# Properties predicted by machine learning for materials that may not exist

B6RuTe5 [C2/m] was studied in ML-r²SCAN+rVV10, where its elastic constant (C33) equals 104 GPa. CeSbOSe2 [P21212] was studied in ML-DFT (r2SCAN), where its elastic constant (C11) equals 85 GPa.